Machine-learning estimates, not calculations

surrogate hybrid DFT (HSE06) predicts that the B$_{Hf}$–Ni$_{i}$ complex in orthorhombic HfO$_2$ (Pca2$_1$) (remark: shallow levels aren't counted) has a transition level above valence band (+3/+1) of 1.5 eV.